Machine-learning estimates, not calculations

Within ML-estimated HSE06, Zr at a Hf site beside a Nb_Hf substitution in monoclinic HfO2 is found to have a fixed-charge binding energy (q = -1) of 0.02 eV.